Estimates for ideal, clean interfaces

Compound; Functional; Remark; Work of separation W_sep [J m-2]
P63/mmc Ti3AlC2(0001) on Cmc21 ZrGeTe4(010); estimated r2SCAN+rVV10; this method failed a lab check: work of separation; 2.5
F-43m BeSe(110) on Pbcn MgNb2O6(100); estimated r2SCAN+rVV10; -; 0.8
film of YAg(110) on PtAs2(100); estimated r2SCAN+rVV10; this method failed a lab check: work of separation; 2.6
Fm-3m Li2Se(111) on R-3m KErTe2(11-20); estimated r2SCAN+rVV10; -; 0.4